Machine-learned estimates follow: all values approximate what the named method would give, and none is a calculation or measurement. Some random noise has been added.

The ML-predicted HSE06 result for the pair dissociation energy (energy needed to split the neutral pair into isolated neutral defects) of a pair of adjacent defects in Ge comprising substitutional C on the Ge site and La on the Ge sublattice is about 1.3 eV.
Going by ML-predicted HSE06, the defect-pair binding energy for an extra N atom between lattice sites and one Re atom in place of a host Ge atom side by side in SiGe, ordered as zinc blende (the real alloy is random) (remark: all defects neutral) should be 1.9 eV.
Entry for the first-neighbour pair formed by Se on a host lattice site and the Pt_i defect in Ge (remark: all defects neutral): ML-predicted HSE06 defect-defect binding energy = 1.1 eV.
Estimated defect-defect binding energy for the first-neighbour pair formed by an interstitial Al atom and substitutional Cd on the Ge site in SiGe (remark: all defects neutral) (ML-predicted HSE06): 2.4 eV.
ML-predicted HSE06 attachment energy (one extra neutral interstitial joining a neutral cluster, positive if bound) for a vacancy whose nearest neighbours include one N in Si with Al at an interstitial site attached: 5.58 eV.
In ML-predicted HSE06, the trap binding energy (last interstitial only, all species neutral, positive if trapped) associated with the B_i defect attached to a vacancy with three Te on neighbouring lattice sites in silicon is 1.7 eV.
The predicted binding energy of the added interstitial for S at an interstitial site bound to a single Ga2V defect in Si (remark: all defects neutral), using ML-predicted HSE06, is 6.0 eV.
Here the binding energy (drop in energy from two distant neutral defects to one neutral pair) for a single P atom replacing Ge paired with the Co interstitial at nearest-neighbour distance in SiGe, ordered as zinc blende (the real alloy is random) is given by ML-predicted HSE06 as 0.8 eV.
